Estimates, from a fitted model

For each compound: ML-estimated Young's modulus [GPa]; ML-estimated total thermal conductivity [W/(cm K)]; ML-estimated highest phonon frequency [cm⁻¹]
AuPd2 124 0.79 190
Hf2Nb3C2N3 434 0.256 690
Ti0.6Ni2.4Al1.1C1.8 192 0.151 760
Na2Sc2B2SO10 101 0.0277 1500
Sm2CuGa2O7 169 0.0317 730
GdCrPt 104 0.065 210
HS2Sb14 41.0 0.0122 500
scandium pyrogermanate 185 0.072 950
BRhPd 192 0.218 640
HfNbTaTiPtC5 345 0.127 780
MoCoC2 389 0.286 790
La0.4Gd0.6Sn1.67 (P6/mmm) 79 0.096 180
CeB4Mn 349 0.171 920
ZrZnO3 198 0.0460 690
PNbCr2O8 200 0.0407 1100
Sn7Si25 (P1) 117 0.256 490
Cu0.31Hg0.69 43.7 0.434 160
LaAl2NbTe7 42.9 0.0059 340
Ag3Si 100 0.481 250
Li2Ga0.04Ge0.96S3 43.9 0.0367 480
Cs3Au60 73 0.91 160
Si0.4Ti0.6N0.935 (Fm-3m) 408 0.258 690
SrNdO2 155 0.273 380
MnAl0.4Fe2Si0.6 302 0.113 390